# Output of a DFT surrogate for possibly hypothetical materials (not first-principles results)

Q: What does ML-r2SCAN give for La2ZrRh3Ge4 (space group P-4m2)?
A: The R at λ = 633 nm is 49.2 %.

Q: What does ML-r2SCAN give for GdAgAl (space group C2/m)?
A: The R at λ = 633 nm is 55.9 %.

Task: estimate the ML-r2SCAN result for ScHf6C8 (space group Fm-3m).
Answer: R at λ = 633 nm 47.3 %

Task: estimate the ML-r2SCAN result for CuAu4 (space group I4/m).
Answer: R at λ = 633 nm 77.4 %

Q: What does ML-r2SCAN give for Ga3HgPt3Pb (space group P-62m)?
A: The R at λ = 633 nm is 64.6 %.

Task: estimate the ML-r2SCAN+rVV10 result for Hg6Bi3Te4S8 (space group P-3m1).
Answer: R at λ = 633 nm 35.6 %

Task: estimate the ML-r2SCAN result for Mg15In2Co2Au (space group Cm).
Answer: R at λ = 633 nm 71.4 %

Q: What does ML-r2SCAN give for Y2Al18Fe3Ni (space group F222)?
A: The R at λ = 633 nm is 57.4 %.

Task: estimate the ML-r2SCAN result for TiNi2Ca2 (space group Pmmn).
Answer: R at λ = 633 nm 52.8 %

Task: estimate the ML-r2SCAN result for SnZrCu2 (space group P4/mmm).
Answer: R at λ = 633 nm 46.5 %

Q: What does ML-r2SCAN give for Sr3HfMg6Ni5Ir3Rh (space group P4/mmm)?
A: The R at λ = 633 nm is 58.9 %.

Task: estimate the ML-r2SCAN result for Sr2Au5Mg2 (space group P2/m).
Answer: R at λ = 633 nm 66.7 %

Task: estimate the ML-r2SCAN result for BaRh2GaSn (space group I4mm).
Answer: R at λ = 633 nm 50.8 %

Task: estimate the ML-r2SCAN result for Ba3MgAl2GaGe4 (space group P-62m).
Answer: R at λ = 633 nm 43.6 %

Q: What does ML-r2SCAN give for SrCa2PdN (space group P4/mmm)?
A: The R at λ = 633 nm is 33.0 %.

Task: estimate the ML-r2SCAN result for Pd3SiSb (space group Pmc21).
Answer: R at λ = 633 nm 58.2 %